Neural-network predictions (not calculations).

At the ML-r²SCAN with HSE06 band edges level, Pd on Hf's site in Cu2HfTe3 [C2/m] (in the growth that favours it most) (remark: further charges may be stable) shows a formation energy with Fermi level in mid gap of 1.1 eV.
At the ML-r²SCAN with HSE06 band edges level, interstitial Al in RuPS [P21/c] (in the growth that favours it most) (remark: further charges may be stable) shows a formation energy with Fermi level in mid gap of 3.9 eV.
At the ML-r²SCAN with HSE06 band edges level, the point defect v_V in Ba9VSn7Rh [No. 9] (growth conditions most conducive to defect formation) (remark: further charges may be stable) shows a formation energy with Fermi level in mid gap of 0.8 eV.
At the ML-r²SCAN+rVV10 with HSE06 band edges level, the point defect F_Se in tin selenohypodiphosphate (Sn2P2Se6) [No. 14] (growth conditions most conducive to defect formation) (remark: further charges may be stable) shows a formation energy with Fermi level in mid gap of 0.8 eV.
According to ML-r²SCAN with HSE06 band edges, the point defect Al_i in zinc aluminate (ZnAl2O4) [No. 227] (growth conditions most conducive to defect formation) (remark: further charges may be stable) has a formation energy with Fermi level in mid gap of 4.6 eV.
According to ML-r²SCAN+rVV10 with HSE06 band edges, the point defect Sn_Zr in Zr3SnO8 [No. 215] (growth conditions most conducive to defect formation) (remark: further charges may be stable) has a formation energy with Fermi level in mid gap of 0.5 eV.
According to an ML model of the study of a defect (r²SCAN, against HSE06's band edges), the point defect Ir_Ge in germanium nitride (Ge3N4) [No. 159] (remark: further charges may be stable) has a defect's formation energy in mid-gap, under the growth that favours it of 4.0 eV.
At the ML model of the study of a defect (r²SCAN, against HSE06's band edges) level, the point defect H_i in cadmium telluride (CdTe) [No. 186] (remark: further charges may be stable) shows a defect's formation energy in mid-gap, under the growth that favours it of 2.0 eV.
At the ML-r²SCAN with HSE06 band edges level, the point defect Zn_Se in Zn3TeSe2 [No. 156] (growth conditions most conducive to defect formation) (remark: further charges may be stable) shows a formation energy with Fermi level in mid gap of 2.5 eV.
At the ML model of the study of a defect (r²SCAN+rVV10, against HSE06's band edges) level, Si on P's site in Sr2AuP [P21/m] (remark: further charges may be stable) shows a defect's formation energy in mid-gap, under the growth that favours it of 1.1 eV.
According to ML-r²SCAN with HSE06 band edges, the point defect O_N in Ca2PO3N [No. 62] (growth conditions most conducive to defect formation) (remark: further charges may be stable) has a formation energy with Fermi level in mid gap of 0.6 eV.
According to ML-r²SCAN with HSE06 band edges, the point defect V_O in aluminum perrhenate (AlRe3O12) [No. 146] (growth conditions most conducive to defect formation) (remark: further charges may be stable) has a formation energy with Fermi level in mid gap of 2.3 eV.
At the ML model of the study of a defect (r²SCAN, against HSE06's band edges) level, Ni on Cu's site in Rb2Cu2TeS [Pmmn] (remark: further charges may be stable) shows a defect's formation energy in mid-gap, under the growth that favours it of 0.8 eV.
At the ML-r²SCAN+rVV10 with HSE06 band edges level, the point defect V_Mo in WMoSe2S2 [No. 6] (growth conditions most conducive to defect formation) (remark: further charges may be stable) shows a formation energy with Fermi level in mid gap of 3.9 eV.
According to ML-r²SCAN with HSE06 band edges, the point defect Pb_Bi in Bi6CdO7(PO4)2 [No. 5] (growth conditions most conducive to defect formation) (remark: further charges may be stable) has a formation energy with Fermi level in mid gap of 0.3 eV.
At the ML-r²SCAN with HSE06 band edges level, the point defect H_i in NASICON-type SrZr4(PO4)6 (growth conditions most conducive to defect formation) (remark: further charges may be stable) shows a formation energy with Fermi level in mid gap of 0.9 eV.
According to an ML model of the study of a defect (r²SCAN+rVV10, against HSE06's band edges), Zr on N's site in Sr2ZnAsN [P21/m] (remark: further charges may be stable) has a defect's formation energy in mid-gap, under the growth that favours it of 5.2 eV.
At the ML model of the study of a defect (r²SCAN, against HSE06's band edges) level, interstitial H in HfGeO4 [F23] (remark: further charges may be stable) shows a defect's formation energy in mid-gap, under the growth that favours it of 0.9 eV.
At the ML model of the study of a defect (r²SCAN, against HSE06's band edges) level, interstitial N in Lu2Mo3O12 [P-421m] (remark: further charges may be stable) shows a defect's formation energy in mid-gap, under the growth that favours it of 4.5 eV.
According to ML-r²SCAN with HSE06 band edges, F on O's site in Sr3Sc2O6 [I4/mmm] (in the growth that favours it most) (remark: further charges may be stable) has a formation energy with Fermi level in mid gap of -1.1 eV.
At the ML-r²SCAN+rVV10 with HSE06 band edges level, the point defect V_S in Zn3SeS2 [No. 9] (growth conditions most conducive to defect formation) (remark: further charges may be stable) shows a formation energy with Fermi level in mid gap of 2.1 eV.
According to an ML model of the study of a defect (r²SCAN, against HSE06's band edges), the point defect H_i in In3AlP4 [No. 215] (remark: further charges may be stable) has a defect's formation energy in mid-gap, under the growth that favours it of 1.8 eV.
According to ML-r²SCAN with HSE06 band edges, the point defect H_i in K7Y3CdSb4AsP [No. 8] (growth conditions most conducive to defect formation) (remark: further charges may be stable) has a formation energy with Fermi level in mid gap of 0.8 eV.
According to an ML model of the study of a defect (r²SCAN, against HSE06's band edges), the point defect Na_i in Tc4Ge6Rh10O35 [No. 227] (remark: further charges may be stable) has a defect's formation energy in mid-gap, under the growth that favours it of 3.6 eV.
At the ML model of the study of a defect (r²SCAN+rVV10, against HSE06's band edges) level, the point defect P_i in silver aluminum selenide (AgAlSe2) [No. 122] (remark: further charges may be stable) shows a defect's formation energy in mid-gap, under the growth that favours it of 2.7 eV.
At the ML-r²SCAN with HSE06 band edges level, Ba on Bi's site in TbBi2O4Br [P4/mmm] (in the growth that favours it most) (remark: further charges may be stable) shows a formation energy with Fermi level in mid gap of 1.1 eV.
At the ML-r²SCAN+rVV10 with HSE06 band edges level, the point defect V_Cl in TlNb3Se4Cl2 [No. 2] (growth conditions most conducive to defect formation) (remark: further charges may be stable) shows a formation energy with Fermi level in mid gap of 1.2 eV.
At the ML-r²SCAN with HSE06 band edges level, Cr on Au's site in Au3PSe4 [Pmn21] (in the growth that favours it most) (remark: further charges may be stable) shows a formation energy with Fermi level in mid gap of 1.6 eV.
At the ML-r²SCAN+rVV10 with HSE06 band edges level, the point defect Fe_W in W3Te2Se4 [No. 187] (growth conditions most conducive to defect formation) (remark: further charges may be stable) shows a formation energy with Fermi level in mid gap of 1.6 eV.
According to ML-r²SCAN+rVV10 with HSE06 band edges, the point defect V_Li in Li2Al2TeSe3 [No. 5] (growth conditions most conducive to defect formation) (remark: further charges may be stable) has a formation energy with Fermi level in mid gap of 0.3 eV.
According to ML-r²SCAN+rVV10 with HSE06 band edges, the point defect Cu_Hg in HgZnSe2 [No. 33] (growth conditions most conducive to defect formation) (remark: further charges may be stable) has a formation energy with Fermi level in mid gap of 0.3 eV.
At the ML-r²SCAN with HSE06 band edges level, S on Se's site in ScSe2 [C2/m] (in the growth that favours it most) (remark: further charges may be stable) shows a formation energy with Fermi level in mid gap of 0.1 eV.